Neural-network predictions for real and hypothetical materials.

Formula, Theory, Remark, Estimated band gap E_g excluding band-tail states [eV]
non-crystalline As28Te72, ML-HSE06 hybrid DFT, a learned potential made the glass, 1.2